Surrogate-model predictions

[estimated r2SCAN+rVV10] zinc metatitanate (0001) (R3̄)/zinc telluride (111)B (F4̄3m) stack: work per unit area to separate the interface into two free surfaces = 0.96 J/m²
[estimated r2SCAN+rVV10] Pbam Y4C5(110) on Fm-3m CoSi2(111): work per unit area to separate the interface into two free surfaces = 2.61 J/m²
[estimated r2SCAN+rVV10] AlInAs₂ (112) (P4̄m2) [zincblende (110)]/Cu₂ZnSiTe₄ (110) (I4̄2m) stack: work per unit area to separate the interface into two free surfaces = 0.77 J/m²
[estimated r2SCAN+rVV10] LaRh (010) (Cmcm)/calcium stannate (0001) (R3̄) stack (remark: this method failed a lab check: work of separation): work per unit area to separate the interface into two free surfaces = 1.11 J/m²
[estimated r2SCAN+rVV10] terbium (101̄0) (P6₃/mmc)/YGa₂ (101̄1) (P6/mmm) stack: work per unit area to separate the interface into two free surfaces = 2.43 J/m²
[estimated r2SCAN+rVV10] cobalt aluminide (110) in contact with hafnium germanate (001) (remark: this method failed a lab check: a work of adhesion's change between two substrates): reversible work per unit area to separate the interface into two free surfaces = 1.56 J/m²
[estimated r2SCAN+rVV10] molybdenum disilicide (001) (I4/mmm)/HZO (001) (P2₁) [ferroelectric hafnia (100)] stack (remark: this method failed a lab check: work of separation): work per unit area to separate the interface into two free surfaces = 1.7 J/m²
[estimated r2SCAN+rVV10] yttrium (0001) in contact with ditungsten carbide (101) (remark: this method has passed no lab check, and failed one on pairs that react): reversible work per unit area to separate the interface into two free surfaces = 3.81 J/m²